Output of a DFT surrogate for materials that may not exist (not simulated directly).

[ML-r2SCAN+rVV10] Cs3TlNp2Te6 in C2/m: energy separation to the next conduction band of the same spin = 0.02 eV
[ML-r2SCAN+U] WCoIn2Ta3Lu3O18 in P1: energy separation to the next conduction band of the same spin = 0.16 eV
[ML-r2SCAN+U] Ni3Pd3Te2O12 in I213: energy separation to the next conduction band of the same spin = 0.05 eV
[ML-r2SCAN] Pd3MnO8 in R-3m: energy separation to the next conduction band of the same spin = 0.09 eV
[ML-r2SCAN+rVV10] Mn2ZrCa2Ba3Te9 in I-42m: energy separation to the next conduction band of the same spin = 0.07 eV
[ML-r2SCAN+rVV10] MnEuI3 in Cmcm: energy separation to the next conduction band of the same spin = 0.12 eV
[ML-r2SCAN+rVV10] CrRbP2Se4O3 in C2: energy separation to the next conduction band of the same spin = 0.08 eV
[ML-r2SCAN+U] CrNiBe14O16 in C2: energy separation to the next conduction band of the same spin = 0.14 eV
[ML-r2SCAN+U] Na2FePdO4F in Pbcn: energy separation to the next conduction band of the same spin = 0.02 eV
[ML-r2SCAN] FeNa3CsF9 in P63/mmc: energy separation to the next conduction band of the same spin = 0.01 eV
[ML-r2SCAN+rVV10] Np2Li2K2GeTe10 in Fdd2: energy separation to the next conduction band of the same spin = 0.00 eV
[ML-r2SCAN+rVV10] GdSAt in Pmmn: energy separation to the next conduction band of the same spin = 0.00 eV